A fitted model's guesses (not simulated directly).

## Sn4SbBi2 [I-42m]
ML-r²SCAN+rVV10 results
formation enthalpy: 0.12 eV/atom